Formula, Method, Remark, Predicted Tauc gap [eV]
a-P0.56Ti0.39Si0.05O2.28, ML-r²SCAN with HSE06's shift, a learned potential made the glass; this method failed a lab check, 4.23
a-Hf0.53Ca0.27Zr0.2O1.73, ML-r²SCAN with HSE06's shift, a learned potential made the glass; this method failed a lab check, 5.44
"amorphous silicon hafnium boron oxynitride (Hf/(Si+Hf+B) = 0.31, B/(Si+Hf+B) = 0.21, N/(N+O) = 0.22)", ML-r²SCAN with HSE06's shift, a learned potential made the glass; this method failed a lab check, 4.75
amorphous Si69Zn31 oxynitride with 65% N, ML-r²SCAN with HSE06's shift, a learned potential made the glass; this method failed a lab check, 3.96
a-Zr0.66Si0.25Ti0.09O2, ML-r²SCAN with HSE06's shift, a learned potential made the glass; this method failed a lab check, 4.65
a-Ti0.57Zr0.43O2, ML-r²SCAN with HSE06's shift, a learned potential made the glass; this method failed a lab check, 4.17
a-Ge0.32As0.07Te0.46Se0.15, ML-r²SCAN with HSE06's shift, a learned potential made the glass; this method failed a lab check, 0.65
a-Ta0.57B0.43O2.07, ML-r²SCAN with HSE06's shift, a learned potential made the glass; this method failed a lab check, 4.88
amorphous Ta43Ba38Bi19 oxide, ML-r²SCAN with HSE06's shift, a learned potential made the glass; this method failed a lab check, 4.37
a-Ge0.26Sb0.31Se0.43, ML-r²SCAN with HSE06's shift, a learned potential made the glass; this method failed a lab check, 0.66
amorphous As13Ca13Se74, ML-r²SCAN with HSE06's shift, a learned potential made the glass; this method failed a lab check, 1.65
a-Ti0.48Zr0.26Ta0.16Al0.1O2.03, ML-r²SCAN with HSE06's shift, a learned potential made the glass; this method failed a lab check, 4.24
amorphous Ge48Ni31Si21 oxide, ML-r²SCAN with HSE06's shift, a learned potential made the glass; this method failed a lab check, 4.53
a-Mo0.54Ge0.13Si0.16Se0.17, ML-r²SCAN with HSE06's shift, a learned potential made the glass; this method failed a lab check, 2.52
amorphous Te59Al23Ti18 oxide, ML-r²SCAN with HSE06's shift, a learned potential made the glass; this method failed a lab check, 3.71
amorphous Ge62Mo38 oxide, ML-r²SCAN with HSE06's shift, a learned potential made the glass; this method failed a lab check, 4.27
a-Si0.73P0.18Hf0.09O2.09, ML-r²SCAN with HSE06's shift, a learned potential made the glass; this method failed a lab check, 6.79
amorphous Bi0.58Ga0.07Ge0.35 alloy, ML-r²SCAN with HSE06's shift, a learned potential made the glass; this method failed a lab check, 0.55
a-Sb0.07Te0.39Se0.54, ML-r²SCAN with HSE06's shift, a learned potential made the glass; this method failed a lab check, 0.78
a-La0.71Zr0.29O1.65, ML-r²SCAN with HSE06's shift, a learned potential made the glass; this method failed a lab check, 5.11
a-Nb0.07Te0.42Se0.51, ML-r²SCAN with HSE06's shift, a learned potential made the glass; this method failed a lab check, 0.77
amorphous Ti59Ta31Al6Zr4 oxide, ML-r²SCAN with HSE06's shift, a learned potential made the glass; this method failed a lab check, 4.18
"amorphous aluminum silicon hafnium lanthanum oxynitride (Si/(Al+Si+Hf+La) = 0.28, Hf/(Al+Si+Hf+La) = 0.23, La/(Al+Si+Hf+La) = 0.17, N/(N+O) = 0.44)", ML-r²SCAN with HSE06's shift, a learned potential made the glass; this method failed a lab check, 4.11
a-Zn0.2Te0.68Se0.12, ML-r²SCAN with HSE06's shift, a learned potential made the glass; this method failed a lab check, 0.71
amorphous P76Cu24 oxide, ML-r²SCAN with HSE06's shift, a learned potential made the glass; this method failed a lab check, 4.84
a-Si0.56B0.31K0.13O1.65, ML-r²SCAN with HSE06's shift, a learned potential made the glass; this method failed a lab check, 7.31
amorphous Sb23Ti24Se53, ML-r²SCAN with HSE06's shift, a learned potential made the glass; this method failed a lab check, 1.41
a-Si0.52P0.37Mg0.11O2.08, ML-r²SCAN with HSE06's shift, a learned potential made the glass; this method failed a lab check, 7.48
a-Ta0.5Hf0.35Sc0.15O2.17, ML-r²SCAN with HSE06's shift, a learned potential made the glass; this method failed a lab check, 4.84
a-Ta0.47P0.31Al0.22O2.28, ML-r²SCAN with HSE06's shift, a learned potential made the glass; this method failed a lab check, 4.97
a-Ge0.3As0.15Sb0.16Se0.39, ML-r²SCAN with HSE06's shift, a learned potential made the glass; this method failed a lab check, 0.75
amorphous Si95Mo5 oxynitride with 15% N, ML-r²SCAN with HSE06's shift, a learned potential made the glass; this method failed a lab check, 4.61